Output of a DFT surrogate for known or invented materials (not first-principles results).

ML-DFT (r2SCAN) run on Ca3NdN3 [P4/mmm, No. 123] finished: bulk modulus B0 = 83 GPa
ML-r2SCAN with HSE06's shift run on a-Si–Hf–O (21.3 at.% Si, 12 at.% Hf and 66.7 at.% O) (remark: a learned potential made the glass; this method failed a lab check) finished: predicted Tauc band gap = 6.18 eV
ML-hybrid DFT (HSE06) run on Ca2InPN4 [P2_1/m, No. 11] finished: predicted band gap = 2.69 eV
an ML model of the study of a defect (r2SCAN, against HSE06's band edges, with one trapped carrier's self-interaction removed) run on LiBi3SnO7 [P6_3, No. 173], F incorporated on the O sublattice (F_O) (remark: further charges may be stable) finished: defect formation energy for a midgap Fermi level, minimized over the allowed atomic chemical potentials = -0.07 eV
ML-DFT (r2SCAN) run on NbMnRh2 [P4/mmm, No. 123] finished: predicted band gap = 0.00 eV
an ML model of a learned potential run on a-Mg–Y–Ta–Si–O (21.7 at.% Mg, 15.4 at.% Y, 3 at.% Ta, 2.6 at.% Si and 57.4 at.% O) finished: density = 4.47 g/cm3
ML-DFT (r2SCAN) run on largely disordered RuY–Al2O3 interface, interfacial oxygen 7 nm⁻² (remark: a learned potential made the glass; this method failed a lab check) finished: eWF = 3.36 eV
ML-DFT (r2SCAN) run on Sc4HfIr5 [P4/mmm, No. 123] finished: heat of formation = -1.10 eV atom⁻¹
ML-DFT (r2SCAN) run on YCoRh [P6_3/mmc, No. 194] finished: elastic shear modulus = 39.5 GPa
ML-r2SCAN+U run on ScYW2O8 [P21] finished: effective mass of electrons = 3.8 m_e
ML-r2SCAN+rVV10 run on Co(0001)/Si-terminated RuSi(111) (caesium chloride type) (remark: this method failed a lab check) finished: separation work = 3.53 J/m2
ML-DFT (r2SCAN) run on Ca4Cd3Pb [I4/mmm, No. 139], (100) facet finished: work function = 3.20 eV
ML-hybrid DFT (HSE06) run on ZrGe7O16 [Immm] finished: low-frequency dielectric constant = 17.3
ML-r2SCAN+rVV10 run on Mg(0001) (P6_3/mmc)/TiO2(100) (P4_2/mnm) stack (remark: this method failed a lab check) finished: ideal work of separation (W_sep) = 1.32 J/m2
ML-r2SCAN+rVV10 with HSE06 band edges run on NaO(10-10) (P-62m) on top of Ge(110) (Fd-3m) finished: valence-band edge of NaO above that of Ge = -2.62 eV
an ML model of a dielectric-dependent hybrid with spin–orbit coupling run on β-Al1.25In0.25Ga0.5O3–β-In0.25Y0.75GaO3 heterointerface on β-Al1.5Ga0.5O3(001) (remark: this method failed a lab check) finished: valence-band edge of β-Al1.25In0.25Ga0.5O3 above that of β-Y0.75In0.25GaO3 = -0.28 eV
ML-r2SCAN+D4 run on NiCoMo6S8 [P-43m, No. 215] finished: heat of formation = -0.63 eV atom⁻¹
ML-DFT (r2SCAN) run on MgInON [Pca2_1, No. 29], (010) facet finished: valence band maximum below the vacuum level = 5.20 eV
ML-r2SCAN+rVV10 run on C9H13N3O4 [P-1, No. 2] finished: predicted band gap = 3.07 eV
ML-r2SCAN with HSE06 band edges run on K9Li3Fe4O12 [Pm], Fe vacancy, in the growth that favours it most (remark: further charges may be stable) finished: formation energy for EF in the middle of the band gap = 1.98 eV
ML-DFT (r2SCAN) run on a-W–Zn–Ga–Sn–O (16.7 at.% W, 11.9 at.% Zn, 1.9 at.% Ga, 1.6 at.% Sn and 67.9 at.% O) (remark: a learned potential made the glass) finished: static dielectric constant ε0 = 11.0
ML-r2SCAN+rVV10 run on Ca2H26C12N15Cl7 [P-3m1, No. 164] finished: predicted band gap = 5.10 eV
ML-r2SCAN+rVV10 with HSE06 band edges run on AlGa3N4(010) (Cm) [wurtzite (11-20)] on top of CaF2(110) (Fm-3m) finished: valence-band edge of AlGa3N4 above that of CaF2 = 4.29 eV
ML-DFT (r2SCAN) run on YCrSi [P6_3/mmc, No. 194], (10-13) facet finished: work function = 3.38 eV
ML-r2SCAN and r2SCAN+rVV10 run on LiC2Sb2H11 [P2_1/c, No. 14] finished: high-frequency dielectric constant = 3.44
ML-r2SCAN+rVV10 run on CuAu(101) on Zr-ended SrZrO3(101) (orthorhombic perovskite structure) (remark: this method failed a lab check) finished: separation work = 1.15 J/m2
ML-DFT (r2SCAN) run on CaAg2WS4 [Imm2, No. 44], (100) facet finished: OOH adsorption energy (r2SCAN) = 3.31 eV
ML-DFT (r2SCAN) run on Zr2SiTe [I-42d, No. 122] finished: bulk modulus B0 = 102 GPa
ML-DFT (r2SCAN) run on Li2SrMo2O8 [C2/c, No. 15], (100) facet finished: valence band maximum below the vacuum level = 7.51 eV
ML-DFT (r2SCAN) run on Zr4NpTiS8 [C2/m, No. 12] finished: bulk modulus B0 = 78 GPa
ML-r2SCAN+rVV10 run on BiTaO4(010) (Pnna)/Ir2Si(010) (Pnma) stack (remark: this method failed a lab check) finished: ideal work of separation (W_sep) = 1.08 J/m2
ML-DFT (r2SCAN) run on Sr2Rh4AlAs3 [P-4m2, No. 115] finished: bare plasma frequency ωpl = 3.54 eV